compound & space group & functional & least unscreened plasma energy over polarisations [eV] \\
\hline
Sc5SiS5 & C2/m & ML-r2SCAN & 2.60 \\
cubic Mn2NbZr & Fm-3m & ML-r2SCAN & 5.03 \\
Sr2CoIrIn4 & Amm2 & ML-r2SCAN & 2.36 \\
orthorhombic RuIrRhMn & Pmmm & ML-r2SCAN & 4.61 \\